These calculated values have been blurred a little, so none is exact.

Approximate HSE06 with spin–orbit coupling segregation energy relative to the bulk for Ga_Si in the film at the a-Ti0.50Si0.50/Si interface (sample 2, site 5, neighbors: 6 Ti, 3 Si): about -0.7 eV.
The approximate r2SCAN (VASP, relaxed, cells: 2) value of the segregation energy relative to the bulk for the B-doped a-Ti0.50(Si,Ge)0.50/Si0.5Ge0.5 interface (sample 4, dopant on Si site 4 of the film, next to 3 Ti, 2 Ge and 2 Si) is -0.6 eV.
Question: For Se substituting for Ge in plane 4 (site 5, 1 Ge and 3 Si neighbors) at the a-Ti0.50(Si,Ge)0.50/Si0.5Ge0.5 interface, wide sample 3, what is the segregation energy relative to the bulk in approximate HSE06 with spin–orbit coupling? Answer: -1.4 eV.
As for Ga for Si in the film (site 1, with 6 Ti and 2 Si as neighbours) at a contact of amorphous Ti0.50Si0.50 on Si, sample 11, the segregation energy relative to the bulk with approximate r2SCAN (VASP, relaxed) comes out at about -0.9 eV.
Entry for B for Ge in plane 4 (site 3, with 3 Ge and 1 Si as neighbours) at a contact of amorphous Ti0.50(Si,Ge)0.50 on Si0.5Ge0.5, sample 3: approximate r2SCAN (VASP, unrelaxed, k points: 2) segregation energy relative to the bulk = about 0.1 eV.
Entry for the In-doped a-Ti0.62(Si,Ge)0.38/Si0.5Ge0.5 contact (sample 3, dopant on Ge site 3 in plane 1, next to 3 Ti, 1 Ge and 2 Si): approximate HSE06 (VASP, unrelaxed) segregation energy relative to the bulk = -0.58 eV.
Question: For P substituting for Si in plane 1 (site 1, 4 Si neighbors) at the a-Ti0.33Si0.67/Si interface, sample 3, what is the segregation energy relative to the bulk in approximate HSE06 with spin–orbit coupling? Answer: -1.0 eV.
With approximate r2SCAN (Ansatz, on VASP's structure), the segregation energy relative to the bulk for B substituting for Si in plane 5 (site 2, 4 Si neighbors) at the a-Ti0.50Si0.50/Si interface, sample 10 is -0.3 eV.
Using approximate r2SCAN (VASP, relaxed, k points: 4, spin orbit: False), we find that the segregation energy relative to the bulk for Sb substituting for Si in plane 2 (site 1, 4 Si neighbors) at the a-Ti0.50Si0.50/Si interface, sample 1 is -0.5 eV.
For S substituting for Si in plane 3 (site 2, 4 Si neighbors) at the a-Ti0.50Si0.50/Si interface, sample 21, approximate r2SCAN (VASP, relaxed) gives the segregation energy relative to the bulk as about -1.27 eV.
Here the segregation energy relative to the bulk for the Si/amorphous Ti0.50Si0.50 interface (sample 26) with B in place of Si at site 2 of layer 2 (neighboring atoms: 1 Ti and 4 Si) is given by approximate r2SCAN (VASP, relaxed) as -0.9 eV.
The approximate r2SCAN (VASP, relaxed, spin orbit: False) result for the segregation energy relative to the bulk of In substituting for Si in the film (site 1, 2 Ge and 2 Si neighbors) of the amorphous Ti0.33(Si,Ge)0.67/Si0.5Ge0.5 contact (sample 3) is about -0.59 eV.
For indium replacing silicon at site 1 (surrounded by 1 Ge and 3 Si) in atomic layer 2 of sample 4 of an amorphous Ti0.33(Si,Ge)0.67 contact on Si0.5Ge0.5, approximate r2SCAN (Ansatz, on VASP's structure, k points: 4, spin orbit: False) gives the segregation energy relative to the bulk as -0.88 eV.
Method: approximate r2SCAN (VASP, relaxed); property: segregation energy relative to the bulk; structure: interstitial C in the amorphous film of an a-Ti0.50Si0.50/Si contact (site 3, 3 Ti and 3 Si neighbors, sample 17); value: -0.86 eV.
For As for Si in plane 4 (site 1, with 4 Si as neighbours) at a contact of amorphous Zr0.50Si0.50 on Si, sample 2, the segregation energy relative to the bulk at the approximate r2SCAN (VASP, relaxed) level of theory is -0.7 eV.
Question: For P in a void of the film (site 1, with 3 Ti and 3 Si as neighbours) at a contact of amorphous Ti0.50Si0.50 on Si, sample 23, what is the segregation energy relative to the bulk in approximate r2SCAN (VASP, relaxed)? Answer: -1.26 eV.
The predicted segregation energy relative to the bulk for Se substituting for Si in plane 1 (site 1, 4 Si neighbors) at the a-Ni0.50Si0.50/Si interface, sample 3, using approximate HSE06 with spin–orbit coupling, is -1.73 eV.
